Properties predicted by machine learning (not simulated directly).

Within ML-r2SCAN+rVV10 shifted to the HSE06 gap, tetragonal Ag2LaPSe4 (I-4) is found to have a nc(589 nm) of 3.55.

triclinic Ho2Cu(SO4)2(SeO3)2 (P-1) was studied in ML-r2SCAN, where its Debye temperature from the mean phonon frequency equals 842 K.

Within ML-r2SCAN, rhombohedral BaSn(BO3)2 (R-3m) is found to have an estimated electronic band gap Eg with SOC included of 4.20 eV.

Within ML-r2SCAN, orthorhombic La4PtSi3 (lanthanum platinum silicide) (Pmm2) is found to have a volume per atom of 26.2 Å^3/atom.

Within ML-r2SCAN, tetragonal Sc2Cu2GaPt2Zn (P-4m2) is found to have an E_form (SOC) of -0.69 eV per atom.

Interstitial H in Zn2GeSe4 (Pnma) (in the growth that favours it most) was studied in ML-r2SCAN with HSE06 band edges (remark: further charges may be stable), where its defect formation energy at the valence band maximum (q = 0) equals 2.16 eV.

Within ML-r2SCAN, cubic Sc-Hf-Co-Zn compound ScHfCoZn (F-43m) is found to have a B/G of 1.79.

monoclinic Ti2ZnAg4TeO11 (C2/c) was studied in ML-r2SCAN, where its Debye characteristic temperature equals 359 K.

Within ML-r2SCAN+U and HSE06, MgFeV4O12 (C2/c) is found to have a below-gap reflectance of 0.111.

CuIn5Se8 (F-43m) (at 300 K) was studied in ML-r2SCAN, where its percent of lattice heat conduction due to interband phonon tunneling equals 9.8.

Within ML-r2SCAN+rVV10, triclinic Ta4NbTe2Pd2ClO14 (P-1) is found to have a hole effective mass along c of 3.8 m_e.

Fm-3m BaF2(111) on P63/mmc Li3P(10-10), fit 2 was studied in ML-r2SCAN+rVV10 with HSE06 band edges, where its conduction band offset Ec(BaF2) − Ec(Li3P) equals 1.62 eV.